Machine-learning estimates for possibly hypothetical materials (not simulated directly)

Formula	Symmetry	System	Functional	Remark	Result
RbCuSe	Pnma	missing selenium atom	ML-HSE06	further charges may be stable	trap level Et − Ev (0/+1) 0.6 eV
Cs2AgErBr6	Fm-3m	magnesium replacing erbium	ML-HSE06	further charges may be stable; 4f levels left out	trap level Et − Ev (−1/0) 0.6 eV
YCr4Al8	I4/mmm	(100) surface	an ML model of the study of adsorption in HSE06+D4 (starting from r²SCAN's structures)	-	OH adsorption energy (HSE06+D4) -1.7 eV
a-Hf18.8B14.5Al2.9O63.8	-	-	ML-r²SCAN+rVV10	a learned potential made the glass	Young modulus 112 GPa